# Output of a DFT surrogate

CuFe2(NpO4)2(OH)2 (P-1); ML-r²SCAN+U shifted to the HSE06 gap; predicted onset above band gap: 0.133 eV
Na2FeGaO4 (P2/m); ML-r²SCAN+U shifted to the HSE06 gap; predicted onset above band gap: 0.329 eV
CsAgSiSeS2 (C2/m); ML-r²SCAN+rVV10 shifted to the HSE06 gap; predicted onset above band gap: 0.438 eV
K2SnSe3 (P-1); ML-r²SCAN+rVV10 shifted to the HSE06 gap; predicted onset above band gap: 0.118 eV